Learned estimates of DFT results (not calculations).

Calculations on non-crystalline Sb₄₂Sn₈Ge₁₆Se₃₄ with ML-r²SCAN (remark: a learned potential made the glass) yield a static relative permittivity of 35.2.
Calculations on CdSe/ZnSe on ZnTe(110) with ML-HSE06 with spin–orbit coupling (remark: this method failed a lab check) yield a barrier height for holes going from the first layer to the second layer of -0.21 eV.
Calculations on gallium on the zinc site in Zn₃Te₂S [Cc] with ML-r2SCAN+rVV10 with HSE06 band edges (remark: further charges may be stable) yield a (+/0) level relative to the valence band maximum of 2.01 eV.
Calculations on CaIn₂Te₂Se₂ [R3̄m] with ML-HSE06+D3 yield an estimated energy gap of 1.79 eV.
Calculations on Ba₅Lu₆O₁₈ [P2₁/c] with ML-r²SCAN yield a shear modulus of 65 GPa.
With ML-GGA-PBEsol, we obtain for Pd₇InS₂ [I4/mmm] a bulk elastic modulus of 162 GPa.
Calculations on amorphous B58Se42 with ML-r2SCAN+rVV10 (remark: a learned potential made the glass) yield a mass density (ρ) of 4.05 g/cm3.
Calculations on Ca₈Zn₂Si₁₂Sb₃Au₉ [P3̄m1] with ML-HSE yield an estimated energy gap of 0.00 eV.